| Crystal | Symmetry | Functional | High-frequency dielectric constant |
|---|---|---|---|
| orthorhombic LuCsF₄ | Pnma | ML-r²SCAN | 2.30 |